1. fcc Cu(111)/hexagonal CaAgAs(10-10): ML-r²SCAN+rVV10 with HSE06 band edges (remark: this method failed a lab check) Schottky barrier Φn 0.05 eV
2. K6Si2O7 (P-4): ML-HSE06 estimated band gap Eg 5.04 eV
3. TiCo2Ga deposited on AlN(10-10): ML-r2SCAN interfacial energy σ 2.39 J/m^2
4. MgSnP14 (Pnma, No. 62): ML-r2SCAN hole eff. mass 1.53 mₑ